ML-r²SCAN shifted to the HSE06 gap predicts that Ba3ZnTiCrO9 [P63mc] has a predicted onset above band gap of 0.08 eV. ML-r²SCAN+U shifted to the HSE06 gap predicts that KPbGeF5 [C2/c, no. 15] has a predicted onset above band gap of 0.13 eV. ML-r²SCAN+rVV10 shifted to the HSE06 gap gives CH7ClVS2O6 [Pnma, no. 62] a predicted onset above band gap of 0.27 eV. ML-r²SCAN shifted to the HSE06 gap predicts that Cs3NpF7 [Cm, no. 8] has a predicted onset above band gap of 2.53 eV. ML-r²SCAN shifted to the HSE06 gap predicts that TlSnClF2 [P21/m] has a predicted onset above band gap of 0.20 eV. ML-r²SCAN+rVV10 shifted to the HSE06 gap gives Cs3NaCdBiCl3F6 [P-3, no. 147] a predicted onset above band gap of 0.22 eV. ML-r²SCAN+rVV10 shifted to the HSE06 gap predicts that Na7Pu4InSb4S16 [P21/m] has a predicted onset above band gap of 0.10 eV. ML-r²SCAN+rVV10 shifted to the HSE06 gap gives Zr2Mo7O14 [P1] a predicted onset above band gap of 0.09 eV. ML-r²SCAN+rVV10 shifted to the HSE06 gap gives PuHS6 [P-1, no. 2] a predicted onset above band gap of 0.10 eV. ML-r²SCAN+rVV10 shifted to the HSE06 gap predicts that PdFCl [P2_1/c, no. 14] has a predicted onset above band gap of 0.18 eV. ML-r²SCAN shifted to the HSE06 gap predicts that Cr2Ge3 [P-4c2] has a predicted onset above band gap of 0.20 eV. ML-r²SCAN shifted to the HSE06 gap predicts that Ba6NaZrTcN8 [R-3, no. 148] has a predicted onset above band gap of 0.12 eV. ML-r²SCAN+U shifted to the HSE06 gap gives Bi4CuO6 [R-3c, no. 167] a predicted onset above band gap of 0.13 eV. ML-r²SCAN shifted to the HSE06 gap gives Nd4Al2O9 [P2_1/c, no. 14] (remark: 4f levels left out) a predicted onset above band gap of 0.21 eV. ML-r²SCAN+U shifted to the HSE06 gap gives Cu8CoV7O32 [Fmm2, no. 42] a predicted onset above band gap of 0.09 eV. ML-r²SCAN shifted to the HSE06 gap predicts that Na2OsAsH6 [P-3m1, no. 164] has a predicted onset above band gap of 0.39 eV. ML-r²SCAN+rVV10 shifted to the HSE06 gap gives LuSH [Pmmn, no. 59] a predicted onset above band gap of 0.79 eV. ML-r²SCAN shifted to the HSE06 gap gives Ra3MgTa2O9 [P-3m1, no. 164] a predicted onset above band gap of 0.26 eV. ML-r²SCAN+rVV10 shifted to the HSE06 gap gives Sr7Li4Cl18 [Cm, no. 8] a predicted onset above band gap of 0.18 eV. ML-r²SCAN+rVV10 shifted to the HSE06 gap gives PaSeBr3 [C2/m] a predicted onset above band gap of 0.13 eV. ML-r²SCAN shifted to the HSE06 gap predicts that Cu2Zn3O4 [I-42m] has a predicted onset above band gap of 0.18 eV. ML-r²SCAN+U shifted to the HSE06 gap gives Fe9H6CO18 [P-1, no. 2] a predicted onset above band gap of 0.11 eV. ML-r²SCAN+U shifted to the HSE06 gap gives Rb8Fe3O8 [C2/m] a predicted onset above band gap of 0.26 eV. ML-r²SCAN+rVV10 shifted to the HSE06 gap predicts that SrSnSe2 [C2/c, no. 15] has a predicted onset above band gap of 0.15 eV. ML-r²SCAN+rVV10 shifted to the HSE06 gap gives SnF2 [Cc, no. 9] a predicted onset above band gap of 0.23 eV. ML-r²SCAN+U+rVV10 shifted to the HSE06 gap predicts that Y2CuF8 [C2/m, no. 12] has a predicted onset above band gap of 0.40 eV. ML-r²SCAN shifted to the HSE06 gap + spin-orbit coupling predicts that SrCdPoTe [P6_3mc, no. 186] has a predicted onset above band gap of 0.06 eV. ML-r²SCAN shifted to the HSE06 gap predicts that K2AcReN4 [Pmn2_1, no. 31] has a predicted onset above band gap of 0.23 eV. ML-r²SCAN+rVV10 shifted to the HSE06 gap gives Na2Sc2HfSe6 [C2/m] a predicted onset above band gap of 0.85 eV. ML-r²SCAN+rVV10 shifted to the HSE06 gap gives Pt2GeO6 [C2/m, no. 12] a predicted onset above band gap of 0.38 eV. ML-r²SCAN+rVV10 shifted to the HSE06 gap gives NpHO2 [Cm, no. 8] a predicted onset above band gap of 0.08 eV. ML-r²SCAN+rVV10 shifted to the HSE06 gap predicts that Rb2Na2PuNpBr8O4 [C2/m, no. 12] has a predicted onset above band gap of 0.13 eV.